Ba$_{2}$Zn$_{3}$Se$_{5}$ in Cmcm, No. 63, (0 0 1) facet; ML-r2SCAN; ionisation energy 4.96 eV